# Neural-network predictions for known or invented materials (not calculations)

When WSi2 on F-terminated diamond(001) is calculated with ML-r²SCAN with HSE06 band edges (remark: this method failed a lab check), the E_c − E_F at the interface is 1.79 eV.